| crystal | space group | method | formation energy [eV/atom] |
|---|---|---|---|
| orthorhombic RaSc2Te4 | Pnma, No. 62 | ML-r2SCAN | -1.64 |